Machine-learning estimates, not calculations

Formula  Space group  Case  Theory  E_b for P_Si^{•} + Si_i^{••} ⇌ (P_Si–Si_i)^{•••} (positive if bound) [eV]
diamond cubic Si  Fd-3m  P on Si's site next to interstitial Si  estimated HSE06  -0.72